# ML estimates

[ML-r2SCAN meta-GGA] GaPtSrZn2 (space group Imm2): plasma energy = 5.5 eV
[ML-r2SCAN meta-GGA] Ge2KPd5 (space group Immm): plasma energy = 3.9 eV
[ML-r2SCAN meta-GGA] Hf2Sc2B7C (space group Pmmm): plasma energy = 4.4 eV
[ML-r2SCAN meta-GGA] Al4AuCu3Ir3PdZr4 (space group P1): plasma energy = 2.7 eV
[ML-r2SCAN meta-GGA] La7Mg9Zn6Si2Ru2 (space group C2/m): plasma energy = 2.2 eV
[ML-r2SCAN meta-GGA] AuFeSb4 (space group P21/c): plasma energy = 2.5 eV
[ML-r2SCAN meta-GGA] OSc3Zr (space group Cmcm): plasma energy = 2.3 eV
[ML-r2SCAN meta-GGA] Co3Fe5Mo2Pd3Pt (space group Pmm2): plasma energy = 3.4 eV
[ML-r2SCAN meta-GGA] N3Sc4Y2Zn3 (space group C2/c): plasma energy = 2.3 eV
[ML-r2SCAN, from the Fermi surface] As2CsIr2 (space group I4/mmm): average unscreened plasma frequency = 3.4 eV
[ML-r2SCAN meta-GGA] Au2B2Ni15V2 (space group Pmm2): plasma energy = 2.6 eV
[ML-r2SCAN+rVV10] IrNiPd4 (space group P2/m): plasma energy = 5.4 eV
[ML-r2SCAN meta-GGA] Bi8Te2Pd7Pt3 (space group R32): plasma energy = 3.5 eV
[ML-r2SCAN meta-GGA] Ge2Ni7P7Y3 (space group P-1): plasma energy = 2.8 eV
[ML-r2SCAN meta-GGA] Cu2IrMo (space group P4/mmm): plasma energy = 6.2 eV
[ML-r2SCAN meta-GGA] AuPd2Y3 (space group P4/mmm): plasma energy = 5.7 eV
[ML-r2SCAN meta-GGA] As2CaCu2La (space group P-3m1): plasma energy = 2.6 eV
[ML-r2SCAN meta-GGA] Be2Ir3Pt3 (space group Pmmm): plasma energy = 5.8 eV
[ML-r2SCAN meta-GGA] AlTiW4 (space group C2/m): plasma energy = 3.7 eV
[ML-r2SCAN meta-GGA] Ca8Fe16AsP7N8 (space group Cmcm): plasma energy = 0.9 eV
[ML-r2SCAN meta-GGA] MnRh2Al4 (space group R-3m): plasma energy = 4.5 eV
[ML-r2SCAN meta-GGA] CuAuZn2 (space group I-4m2): plasma energy = 8.7 eV
[ML-r2SCAN meta-GGA] AuCa3CuGa2Pt2 (space group P-62m): plasma energy = 4.5 eV
[ML-r2SCAN meta-GGA] Mn3Te5Mo3Ir3N3 (space group Pmn21): plasma energy = 1.5 eV